Machine-learning estimates for known or invented materials (not first-principles results):

compound  symmetry  case  theory  result
HfTiNiRh  F4̄3m  -  ML-DFT-r2SCAN  net magnetic moment 0.001 μB per atom
Hf₃Pd₂PtGa₃  P6̄  -  ML-DFT-r2SCAN  least unscreened plasma energy over polarisations 0.72 eV
K₃NaMg₂Si₂O₈  C2  -  ML-DFT-r2SCAN  elastic constant (C11) 119 GPa
Tl₂MoO₄  P3̄m1  at T = 300 K  ML-DFT-r2SCAN  heat capacity weighted anharmonic linewidth percent of frequency 7.90
CoIn₃  Pnma  -  ML-DFT-r2SCAN  vibrational free energy (1000 K) -483 meV/atom
filled skutterudite SrRu₄Sb₁₂  -  -  ML-DFT-r2SCAN  interband ε2 (1.25 eV) 7.5
HgGa₂Te₄  I4̄  -  ML-r2SCAN+rVV10 and r2SCAN  strongest infrared line's intensity 338 km/mol
Ba₅Ga₉Ag₂  R3m  -  ML-DFT-r2SCAN  daylight through a 10 nm film 23.1 %
Ni₃(VO)₂(PO₄)₄  Fmm2  -  ML-r2SCAN shifted to the HSE06 gap  direct absorption at 589 nm 0.0 per μm
Mg₅PdIr₆  Immm  -  ML-DFT-r2SCAN  cohesive energy with spin-orbit coupling 4.51 eV/atom
Y₂RhAuGe₂  P3m1  -  ML-DFT-r2SCAN  permittivity at 633 nm (ε2) 13.4
B₂S₃  P2₁/c  at T = 300 K  ML-r2SCAN+rVV10  median lifetime (heat carriers) 10.0 ps
MgNiPt2O6  Cmmm  -  ML-r2SCAN+U  mean longitudinal polar phonon 47.3 meV
LuSc7O4  R3m  -  ML-DFT-r2SCAN  elastic constant (C13) 57 GPa
Ni₃Rh₄  R3̄  -  ML-DFT-r2SCAN  lowest plasma frequency 4.17 eV
Fd-3m Si(100) on Fm-3m K2O(110)  -  -  ML-r2SCAN+rVV10 with HSE06 band edges  conduction offset (film less substrate) 0.01 eV
CuN10  P-1  -  ML-r2SCAN+rVV10  cohesive energy 4.14 eV/atom
K₃U₂NCl₁₀  I4/mmm  -  ML-r2SCAN+rVV10  distance to the next conduction band of its spin 0.01 eV
Fm3̄m LiI(100) with an I4₁/amd TiO₂(101) overlayer  -  -  ML-r2SCAN+rVV10  interface dipole -0.16 eV
PtSeS  C2/m  -  ML-r2SCAN+rVV10 shifted to the HSE06 gap  refractive index at 589 nm 4.80
Co₂F₅  Cc  -  ML-DFT-HSE06  birefringence 0.119
SrCo(PO₄)₂  C2/m  -  ML-r2SCAN+U shifted to the HSE06 gap  birefringence at 589 nm 0.52
Sr₂Ni₆Ge  P4̄m2  -  ML-DFT-r2SCAN  elastic constant (C12) 57 GPa
C₁₂H₁₂FBiO₅  P2₁  -  ML-r2SCAN+rVV10 shifted to the HSE06 gap  onset of direct absorption at 1 per μm 4.78 eV